# A fitted model's guesses for possibly hypothetical materials (not first-principles results)

compound & space group & functional & shear elastic modulus [GPa] \\
\hline
Zn$_{21}$FeIn$_2$Te$_{24}$ & P4$_1$, #76 & ML-r2SCAN & 22.0 \\
ScSiN2 & R-3m & ML-r2SCAN & 150 \\
TaIrIn$_2$ & I4/mmm, #139 & ML-r2SCAN & 50 \\
CaTi$_2$O$_4$ & Cmcm, #63 & ML-r²SCAN+U & 99 \\